A machine-learned model estimated all of the following values to approximate the stated functional; they are not calculations or measurements. Some random noise has been added.

The ML-predicted HSE06 prediction for the association energy (energy released on pairing, with all species neutral) of the nearest-neighbour configuration of the Zr_Si substitutional defect and interstitial N in SiGe (F-43m) is about 1.52 eV.
If ML-predicted HSE06 is used for an interstitial Nb atom added to the vacancy-centred Sn2V cluster in Si (remark: all defects neutral), the resulting interstitial trapping energy is 2.29 eV.
With ML-predicted HSE06, the cumulative binding energy for a monovacancy with two Al and one Bi substituted in its first shell in germanium (remark: all defects neutral) is 3.1 eV.
When one Zr atom in an interstitial position next to F substituting for Ge in SiGe, ordered as zinc blende (the real alloy is random) is treated with ML-predicted HSE06, the neutral complex binding energy is about 2.7 eV.
The ML-predicted HSE06 functional places the cluster binding energy (isolated neutral vacancy and dopants minus the neutral cluster) for a cluster of one Sn and two Ga substituted next to a vacancy in silicon at about 3.6 eV.
The entry for the defect in silicon made by adding the Ta_i defect to a vacancy decorated with one S on adjacent substitutional sites (remark: all defects neutral) records the ML-predicted HSE06 binding energy of the added interstitial as about 3.5 eV.
With ML-predicted HSE06, the overall binding energy for a vacancy with one Mg and two Zn on neighbouring lattice sites in Si (Fd-3m) (remark: all defects neutral) is 5.90 eV.
The short answer is that the ML-predicted HSE06 incremental binding energy (separate cluster and interstitial minus the combined complex, all neutral) for germanium containing the Cu interstitial attached to a vacancy decorated with two Se on adjacent substitutional sites is 2.7 eV.
The ML-predicted HSE06 number for the binding energy of the added interstitial of the Ru interstitial trapped by a vacant site bordered by four In in substitutional positions in germanium (remark: all defects neutral) is about 2.05 eV.
For reference, the ML-predicted HSE06 incremental binding energy (separate cluster and interstitial minus the combined complex, all neutral) for a vacancy decorated with four C on adjacent substitutional sites in Ge (Fd-3m) with an extra Ta atom between lattice sites attached is 5.6 eV.
For the defect-pair binding energy for the first-neighbour pair formed by an extra Li atom between lattice sites and F at an interstitial site in germanium (remark: all defects neutral), the ML-predicted HSE06 value is about 1.2 eV.
ML-predicted HSE06 | Si containing the Al_i defect and the B-on-Si substitution as nearest neighbours | pair stabilization energy (energy saved by combining two neutral defects into a neutral complex) | about 1.7 eV
